A fitted model's guesses for possibly hypothetical materials:

Sr6Mg6Zr4Bi2Rh3 [P-1] / ML-r2SCAN+rVV10 / formation energy with SOC: -0.38 eV per atom
tetragonal YAu₂Sn₂ [I4/mmm] / ML-DFT-r2SCAN / formation energy with SOC: -0.41 eV per atom
monoclinic GeRhOSe [P2₁] / ML-DFT-r2SCAN / formation energy with SOC: -0.75 eV per atom
tetragonal Ti₄Mn₄VAg₂Pt₃ [P-4m2] / ML-DFT-r2SCAN / formation energy with SOC: -0.46 eV per atom
tetragonal LiCdAl₃Sb₄ [P-42m] / ML-r2SCAN+rVV10 / formation energy with SOC: -0.24 eV per atom
orthorhombic Hf₅Sc₅Sn₆ [Amm2] / ML-DFT-r2SCAN / formation energy with SOC: -0.59 eV per atom
orthorhombic La₂Au₃Sn₅ [Ibam] / ML-DFT-r2SCAN / formation energy with SOC: -0.58 eV per atom
tetragonal MgPdPt₆ [P4/mmm] / ML-DFT-r2SCAN / formation energy with SOC: -0.33 eV per atom